Estimates, from a fitted model

Table. ML-estimated ΔH_f [eV atom⁻¹].
B3CaNi3Pt3 is -0.46
CeSn4 is -0.48
antimony pentaselenide (Sb2Se5) is -0.17
Ta2RhO6 is -2.5
H3O18P3SZn6 is -2.0
Ba2SeO4F2 is -2.7
Li16.2558Ni0.1642Si4 is -0.24
CsAuF4 is -1.9